compound  space group  functional  hyperbolic bandwidth [eV]
tetragonal intermetallic MgNiAu2  P4/mmm  ML-r2SCAN  0.000
rhombohedral Sc4Pt3Te (scandium platinum telluride)  R-3m  ML-r2SCAN  0.000
orthorhombic intermetallic Mg3MnPd2Au3  Pnma  ML-r2SCAN  0.000
hexagonal Ge1 N2 P1 Zr4  P-6m2  ML-r2SCAN  0.000
tetragonal intermetallic BaRh4Sn6  I-42m  ML-r2SCAN  0.000
tetragonal intermetallic Ca2Mn4CuAl3  P-4m2  ML-r2SCAN  0.000
tetragonal intermetallic Ti2MoY9  P4/mmm  ML-r2SCAN  0.000
Y2Mn2Ni15  P-3  ML-r2SCAN  0.000
Sc8NLa5  I-4  ML-r2SCAN  0.000
hexagonal Hf2MnAlB8 (hafnium manganese aluminum boride)  P6/mmm  ML-r2SCAN  0.000
tetragonal intermetallic Fe4Pd15Pt  P4/mmm  ML-r2SCAN  0.000
orthorhombic intermetallic Y8AgIr4Au  I222  ML-r2SCAN  0.000
orthorhombic intermetallic ErMg  Pnma  ML-r2SCAN  0.000
monoclinic intermetallic FeMg9Ag3  C2/m  ML-r2SCAN  0.000
orthorhombic SnMnP2 (tin manganese phosphide)  Ima2  ML-r2SCAN  0.000
Pt4NiGa  P21/m  ML-r2SCAN  0.000
monoclinic intermetallic Gd3PtAl  P2_1/m  ML-r2SCAN  0.000
YMg2Ga6  P6/mmm  ML-r2SCAN  0.000
tetragonal intermetallic LaCu2Ga2  P4/nmm  ML-r2SCAN  0.000
Y7Rh10W14Au7  P-62m  ML-r2SCAN  0.000
tetragonal intermetallic Zr2Pd2In  P4_2/mnm  ML-r2SCAN  0.000
orthorhombic intermetallic ScZr5Ru6  Cmmm  ML-r2SCAN  0.000
orthorhombic intermetallic Y2Cu3  Cmce  ML-r2SCAN  0.000
La4AuTeS2  P2/m  ML-r2SCAN+rVV10  0.000